Estimates for ideal, clean interfaces

[ML-r2SCAN+rVV10] trigonal Te(10-10)/rhombohedral RbHoO2(10-14): work of separation = 0.4 J/m²
[ML-r2SCAN+rVV10] cubic VFeSb(110)/cubic BAs(110): work of separation = 2.2 J/m²